Machine-learning estimates, not calculations

## diamond cubic Si, interstitial Mn atom next to a single K interstitial
ML-estimated HSE06 results
energy released by the reaction K_i(+1) + Mn_i(0) + e⁻ → K_i–Mn_i(0): 0.39 eV

## o-HfO2 (Pca21), W_Hf substitutional defect adjacent to S substituting for O
ML-estimated HSE06 results
neutral-state association energy: 0.7 eV